Approximate values: calculated results with some random noise added.

Method: approximate r2SCAN; property: vacancy formation energy; structure: Cu migration by the vacancy mechanism in Ag (Fm-3m, fcc, on Ag's site, paired with a vacancy of Ag); value: 1.3 eV.
We report the approximate HSE06 shift of the band offsets (In0.5Al0.5As less In0.5Ga0.5As) for an interfacial B impurity occupying the Al, Ga or In site in the In₀.₅Al₀.₅As-on-In₀.₅Ga₀.₅As(001) heterostructure (impurity sheet density 1.44×10¹⁴ cm⁻²) as about 0.01 eV.
The approximate r2SCAN value of the segregation energy per defect for a Σ19(116) grain boundary in Mo with substitutional S at the loose site is -1.7 eV.
Within the approximate HSE06 with spin–orbit coupling approximation, the hole barrier from the first layer into the second for the In₀.₈₁₂₅Al₀.₁₈₇₅P₀.₄₃₇₅Sb₀.₅₆₂₅–GaSb heterointerface, strained to GaSb (001) takes the value -0.50 eV.
If you need the binding energy (positive if they attract) (v_O(+2) + v_Zr(-1) → v_O–v_Zr(+1)) for a vacancy–vacancy defect pair (V_{O}–V_{Zr}) in m-ZrO₂ (remark: the host may rearrange around v_O–v_Zr(+1); the host may rearrange around v_Zr(-1); v_Zr can rearrange into a lower defect), approximate HSE06 gives about 1.6 eV.
In the case of the S-doped Ru (10-12) grain boundary (dopant at interstitial position 2, cell enlarged 2-fold), the segregation energy per defect from approximate r2SCAN is about -1.56 eV.
The short answer is that the approximate HSE06 with spin–orbit coupling segregation energy from the bulk for the Sn_Si defect coordinated to 3 Ti and 3 Si at site 1 in plane 1 of Si/a-Ti₀.₅₀Si₀.₅₀ junction sample 11 is -0.48 eV.
For the migration barrier (within the (0 0 1) plane) of V_{S}-mediated O_{S} diffusion in bulk 2H-MoS₂ (No. 194, q=0) (remark: At the highest saddle the closed shell isn't the lowest electronic state; If the spin changes on the way, to 2 unpaired electrons, the barrier in r2SCAN could be as low as 2.74 eV; If the spin changes on the way, to 2 unpaired electrons, the barrier in HSE06 could be as low as 2.54 eV), approximate HSE06 yields 3.13 eV.
Here the migration barrier (in all three dimensions) for Asᵢ migration in tetragonal SrTiO₃ (No. 140, q=+5) is given by approximate HSE06 as 1.94 eV.
Next is the H interstitial at the interface between the Si layer and the underlying Si₀.₇₅Ge₀.₂₅(001) (impurity sheet density 0.83×10¹⁴ cm⁻²) (remark: the alloy is an ordered stand-in), where approximate r2SCAN puts the segregation energy (from the interior of Si) at 0.01 eV.
